Estimates for ideal, clean interfaces

With ML-estimated r2SCAN+rVV10, we obtain for the ZrN(100)/AgCd2GaS4(100) interface (remark: this method failed a lab check: work of separation) an ideal work of separation of 1.32 J m-2.
With ML-estimated r2SCAN+rVV10, we obtain for the NbAs(001)/TaN(11-20) [P-6m2] interface an ideal work of separation of 4.11 J m-2.
Calculations on the NiB(010)/KHoS2(10-14) interface with ML-estimated r2SCAN+rVV10 (remark: this method failed a lab check: work of separation) yield an ideal work of separation of 1.02 J m-2.
Calculations on the cubic TaN(100)/NbAs2(001) interface with ML-estimated r2SCAN+rVV10 yield an ideal work of separation of 2.98 J m-2.
Calculations on Fd-3m Si(100) on Pnma LaGaO3(100) with ML-estimated r2SCAN+rVV10 yield an ideal work of separation of 2.35 J m-2.
With ML-estimated r2SCAN+rVV10, we obtain for the FeAl6(111)/Mo3Ge(100) interface an ideal work of separation of 3.71 J m-2.
Calculations on the Pt(110)/Sr2Ru3O10(100) interface with ML-estimated r2SCAN+rVV10 yield an ideal work of separation of 1.86 J m-2.
With ML-estimated r2SCAN+rVV10, we obtain for the LuIr2(110)/NbIr(101) interface an ideal work of separation of 4.32 J m-2.
With ML-estimated r2SCAN+rVV10, we obtain for the ScSi(010)/RbSmS2(10-11) interface (remark: this method failed a lab check: work of separation) an ideal work of separation of 0.88 J m-2.
With ML-estimated r2SCAN+rVV10, we obtain for the Pd4S(001)/ZrC(100) interface an ideal work of separation of 3.14 J m-2.
Calculations on I4/mmm TiAl3(112) on R-3m Y2C(10-14) with ML-estimated r2SCAN+rVV10 yield an ideal work of separation of 2.2 J m-2.
Calculations on Fm-3m Cu(111) on Fd-3m PrPt2(111) with ML-estimated r2SCAN+rVV10 yield an ideal work of separation of 2.86 J m-2.
Calculations on the TaTe2(20-1)/Mo(110) interface with ML-estimated r2SCAN+rVV10 yield an ideal work of separation of 1.89 J m-2.
Calculations on the Y3Ge4(001)/MgAu(110) interface with ML-estimated r2SCAN+rVV10 yield an ideal work of separation of 1.69 J m-2.
With ML-estimated r2SCAN+rVV10, we obtain for the NbSe2(0001)/Cu2CdSiS4(110) interface (remark: this method failed a lab check: work of separation) an ideal work of separation of 0.34 J m-2.
With ML-estimated r2SCAN+rVV10, we obtain for the NaBr(110)/cubic CuI(110) interface an ideal work of separation of 0.51 J m-2.
Calculations on P63/mmc Zn(10-10) on I41/amd TiO2(101) with ML-estimated r2SCAN+rVV10 (remark: this method failed a lab check: work of separation) yield an ideal work of separation of 0.53 J m-2.
Calculations on the NbPd3(001)/LaTaO4(100) interface with ML-estimated r2SCAN+rVV10 (remark: this method failed a lab check: work of separation) yield an ideal work of separation of 1.79 J m-2.
With ML-estimated r2SCAN+rVV10, we obtain for Fm-3m CoSi2(111) on I41/amd Sn(100) an ideal work of separation of 1.79 J m-2.
Calculations on the YSi(010)/Ni5Ge3(100) interface with ML-estimated r2SCAN+rVV10 yield an ideal work of separation of 3.09 J m-2.
With ML-estimated r2SCAN+rVV10, we obtain for Cmcm SrSn(010) on P63mc CdS(10-10) (remark: this method failed a lab check: work of separation) an ideal work of separation of 0.82 J m-2.
Calculations on the interface between Ce(001) and CuAl2-type W2B(101) with ML-estimated r2SCAN+rVV10 (remark: this method has passed no lab check, and failed one on pairs that react) yield an ideal work of separation of 3.88 J m-2.
Calculations on the YP(100)/Ni3P(100) interface with ML-estimated r2SCAN+rVV10 yield an ideal work of separation of 2.31 J m-2.
With ML-estimated r2SCAN+rVV10, we obtain for the Ta5Ge3(110)/K2Te(111) interface (remark: this method failed a lab check: work of separation) an ideal work of separation of 0.76 J m-2.